Estimates for ideal, clean interfaces

surrogate r2SCAN+rVV10 predicts that rhombohedral Bi(01-12) on a rhombohedral YOF(0001) substrate (remark: this method failed a lab check: work of separation) has an ideal work of separation of 0.21 J m-2.
surrogate r2SCAN+rVV10 predicts that B2 TiTc(100) on a hexagonal WN(10-10) substrate has an ideal work of separation of 3.54 J m-2.
surrogate r2SCAN+rVV10 predicts that fcc Co(111) on a zinc-blende ZnTe(110) substrate (remark: this method failed a lab check: work of separation) has an ideal work of separation of 1.47 J m-2.
surrogate r2SCAN+rVV10 gives cubic Ge(100) on a rhombohedral NaScO2(10-14) substrate an ideal work of separation of 0.64 J m-2.
surrogate r2SCAN+rVV10 predicts that Pm-3m TbMg(100) on Fm-3m CaO(100) (remark: this method failed a lab check: work of separation) has an ideal work of separation of 1.1 J m-2.
surrogate r2SCAN+rVV10 predicts that hexagonal Sc5Si3(10-10) on a cubic PbSe(111) substrate (remark: this method failed a lab check: work of separation) has an ideal work of separation of 2.17 J m-2.
surrogate r2SCAN+rVV10 predicts that hexagonal WSe2(0001) on a rhombohedral BaGeF6(01-12) substrate has an ideal work of separation of 0.2 J m-2.
surrogate r2SCAN+rVV10 gives orthorhombic Pd7Se4(110) on a rhombohedral NaHoS2(0001) substrate (remark: this method failed a lab check: work of separation) an ideal work of separation of 0.78 J m-2.
surrogate r2SCAN+rVV10 predicts that Cmcm SrSn(010) on Fm-3m Al(110) has an ideal work of separation of 0.89 J m-2.
surrogate r2SCAN+rVV10 gives trigonal IrGe4(10-10) on an orthorhombic Nb2C(201) substrate an ideal work of separation of 3.57 J m-2.
surrogate r2SCAN+rVV10 predicts that Zn(0001)/orthorhombic perovskite-structured NaTaO3(001) (remark: this method failed a lab check: a work of adhesion's change between two substrates) has an ideal work of separation of 0.56 J m-2.
surrogate r2SCAN+rVV10 gives rhombohedral B13C2(01-12) on a fcc Al(111) substrate an ideal work of separation of 2.75 J m-2.
surrogate r2SCAN+rVV10 gives Ca(001) on HfGeO4(112) (scheelite structure) (remark: this method failed a lab check: a work of adhesion's change between two substrates) an ideal work of separation of 2.72 J m-2.
surrogate r2SCAN+rVV10 predicts that Ta(110)/Co2Si-structured Ni2Si(210) (remark: this method has passed no lab check, and failed one on pairs that react) has an ideal work of separation of 4.76 J m-2.
surrogate r2SCAN+rVV10 predicts that Fd-3m LaPt2(110) on Cmcm ScSi(010) has an ideal work of separation of 3.05 J m-2.
surrogate r2SCAN+rVV10 gives cubic Mg2Ge(110) on a cubic Si(110) substrate an ideal work of separation of 1.88 J m-2.